Machine-learning estimates, not calculations

formula & theory & remark & interfacial work of separation [J/m^2] \\
\hline
ZrSi2(021) with a Ru(10-11) overlayer & surrogate r2SCAN+rVV10 & - & 4.9 \\
Pd2B(010) with a Zr5Si3(0001) overlayer & surrogate r2SCAN+rVV10 & - & 3.8 \\
TaNi2(001) with a ZrC(100) overlayer & surrogate r2SCAN+rVV10 & - & 3.3 \\
F-43m AgI(110) on C2/m HgCdO2(100) & surrogate r2SCAN+rVV10 & - & 0.5 \\
cubic C(111) with a ZrNi3(10-10) overlayer & surrogate r2SCAN+rVV10 & this method failed a lab check: work of separation & 4.9 \\
InSb(110) with an AlP(110) overlayer & surrogate r2SCAN+rVV10 & - & 0.9 \\
rhombohedral MoS2(0001) with a Cr3C2(100) overlayer & surrogate r2SCAN+rVV10 & this method failed a lab check: work of separation & 1.8 \\
SrNiF6(10-10) with an AlN(10-10) overlayer & surrogate r2SCAN+rVV10 & - & 1.7 \\
F-43m GaN(110) on P63/mmc BN(0001) & surrogate r2SCAN+rVV10 & - & 0.3 \\
LaOCl(001) with a Cs(100) overlayer & surrogate r2SCAN+rVV10 & this method failed a lab check: work of separation & 0.3 \\
TiRe(100) with a NiSb(10-10) overlayer & surrogate r2SCAN+rVV10 & - & 3.2 \\
Pmmn Cu3Al(001) on P21/c BaO2H2(001) & surrogate r2SCAN+rVV10 & this method failed a lab check: work of separation & 0.9 \\